# Properties predicted by machine learning for real and hypothetical materials

vanadium (110)/molybdenum diselenide monolayer; ML-r2SCAN+rVV10 with HSE06 band edges (remark: this method failed a lab check); Schottky barrier to the conduction band 0.8 eV
tantalum nitride (100)/antimony telluride monolayer; ML-r2SCAN+rVV10 with HSE06 band edges (remark: this method failed a lab check); Schottky barrier to the conduction band -0.4 eV
cobalt (101̄0)/WSi₂N₄ monolayer; ML-r2SCAN+rVV10 with HSE06 band edges (remark: this method failed a lab check); Schottky barrier to the conduction band 0.5 eV
monolayer SnSe on RhTe2; ML-r2SCAN+rVV10 with HSE06 band edges (remark: this method failed a lab check); Schottky barrier to the conduction band 1.3 eV